Properties predicted by machine learning for real and hypothetical materials

| compound | space group | method | static ε_r |
|---|---|---|---|
| BaSnTeO6 | P312 | ML-DFT (r2SCAN) | 9.2 |